Estimates for ideal, clean interfaces

- LiO(0001) [P63/mmc] deposited on AlN(0001)B [P63mc]: ML-estimated r2SCAN+rVV10 work per unit area to separate the interface into two free surfaces 2.54 J m-2
- MgAg(100) [Pm-3m] deposited on Hf(10-11) [P63/mmc]: ML-estimated r2SCAN+rVV10 work per unit area to separate the interface into two free surfaces 2.77 J m-2
- Pm-3m LaPd3(111) on Pm-3m RuAl(100): ML-estimated r2SCAN+rVV10 work per unit area to separate the interface into two free surfaces 3.46 J m-2
- LaGa2(0001) [P6/mmm] deposited on AlTaO4(010) [Pbcn]: ML-estimated r2SCAN+rVV10 (remark: this method failed a lab check: work of separation) work per unit area to separate the interface into two free surfaces 1.65 J m-2
- P6/mmm HfB2(0001) on Fm-3m RbF(100): ML-estimated r2SCAN+rVV10 (remark: this method failed a lab check: work of separation) work per unit area to separate the interface into two free surfaces 0.7 J m-2
- ZrCoBi(110) [F-43m] deposited on BaF2(110) [Fm-3m]: ML-estimated r2SCAN+rVV10 work per unit area to separate the interface into two free surfaces 1.02 J m-2
- TmIn3(111) [Pm-3m] deposited on K3Bi(10-10) [P63/mmc]: ML-estimated r2SCAN+rVV10 (remark: this method failed a lab check: work of separation) work per unit area to separate the interface into two free surfaces 0.7 J m-2
- R-3m Ba3Nb2O8(01-12) on P4/nmm CaHCl(001): ML-estimated r2SCAN+rVV10 work per unit area to separate the interface into two free surfaces 0.44 J m-2
- Cu3Au(111)/NiSi2(111) (fluorite structure) interface: ML-estimated r2SCAN+rVV10 (remark: this method has passed no lab check, and failed one on pairs that react) reversible work per unit area to separate the interface into two free surfaces 2.59 J m-2
- Fm-3m PtIn2(110) on I4/mmm Dy2O2Te(102): ML-estimated r2SCAN+rVV10 (remark: this method failed a lab check: work of separation) work per unit area to separate the interface into two free surfaces 0.83 J m-2
- Pt(100) [Fm-3m] deposited on Ti3Al(0001) [P63/mmc]: ML-estimated r2SCAN+rVV10 work per unit area to separate the interface into two free surfaces 6.23 J m-2
- TiB2(10-11) [P6/mmm] deposited on Pd3S(111) [Cmcm]: ML-estimated r2SCAN+rVV10 work per unit area to separate the interface into two free surfaces 3.26 J m-2
- HfB2(10-11) [P6/mmm] deposited on YCu5(11-21) [P6/mmm]: ML-estimated r2SCAN+rVV10 work per unit area to separate the interface into two free surfaces 3.39 J m-2
- PtIn2(111) [Fm-3m] deposited on LaAlO3(01-12) [R-3c]: ML-estimated r2SCAN+rVV10 (remark: this method failed a lab check: work of separation) work per unit area to separate the interface into two free surfaces 1.12 J m-2
- Fm-3m Co2MnAl(100) on I-42m Cu2CdSnTe4(001): ML-estimated r2SCAN+rVV10 (remark: this method failed a lab check: work of separation) work per unit area to separate the interface into two free surfaces 1.98 J m-2
- Ba4Ta2O9(10-10) [P63/m] deposited on SrTa4O11(10-12) [P6322]: ML-estimated r2SCAN+rVV10 work per unit area to separate the interface into two free surfaces 1.36 J m-2